Output of a DFT surrogate for possibly hypothetical materials (not calculations).

## titanium tin carbide (R-3m)
ML-r2SCAN, quasi-harmonic to first order results
mean linear thermal expansion at 300 K by r2SCAN: 8.4 10⁻⁶/K

## Ca$_4$Ta$_2$O$_9$ (P-3c1)
ML-r²SCAN results
mean linear thermal expansion at 300 K: 8.1 ppm/K

## barium platinate (Pm-3m)
ML-r2SCAN, quasi-harmonic to first order results
mean linear thermal expansion at 300 K by r2SCAN: 11.3 10⁻⁶/K

## Zr$_3$CN (P4$_1$2$_1$2)
ML-r²SCAN results
mean linear thermal expansion at 300 K: 5.6 ppm/K

## Zn2SiO4 (Fd-3m)
ML-r2SCAN+U results
mean linear thermal expansion at 300 K: 8.0 ppm/K

## Mo$_4$Zn (I4/m)
ML-r2SCAN, quasi-harmonic to first order results
mean linear thermal expansion at 300 K by r2SCAN: 6.6 10⁻⁶/K

## Li3Ga2F4 (R-3m)
ML-r2SCAN, quasi-harmonic to first order results
mean linear thermal expansion at 300 K by r2SCAN: 30.7 10⁻⁶/K

## NaCe$_4$Pa$_4$TlS$_4$ (Cmcm)
ML-r2SCAN, quasi-harmonic to first order results
mean linear thermal expansion at 300 K by r2SCAN: 11.2 10⁻⁶/K

## Mn$_5$Ge$_3$ (I4/mcm)
ML-r²SCAN results
mean linear thermal expansion at 300 K: 19.9 ppm/K

## La2Mg2In5 (I4/mmm)
ML-r2SCAN, quasi-harmonic to first order results
mean linear thermal expansion at 300 K by r2SCAN: 16.8 10⁻⁶/K

## Ba3Tb4O9 (R32)
ML-r2SCAN, quasi-harmonic to first order results
mean linear thermal expansion at 300 K by r2SCAN: 8.4 10⁻⁶/K

## BaCdSiS4 (Ama2)
ML-r2SCAN+rVV10 results
mean linear thermal expansion at 300 K: 11.0 ppm/K

## Cr$_7$Ni$_4$Al$_5$ (P-43m)
ML-r2SCAN, quasi-harmonic to first order results
mean linear thermal expansion at 300 K by r2SCAN: 12.6 10⁻⁶/K

## Ni$_{13}$C$_2$ (R-3m)
ML-r²SCAN results
mean linear thermal expansion at 300 K: 10.6 ppm/K

## AgMn$_2$PS$_4$ (Pmn2$_1$)
ML-r²SCAN results
mean linear thermal expansion at 300 K: 9.1 ppm/K

## AlCr$_4$Te$_8$ (F-43m)
ML-r2SCAN, quasi-harmonic to first order results
mean linear thermal expansion at 300 K by r2SCAN: 12.0 10⁻⁶/K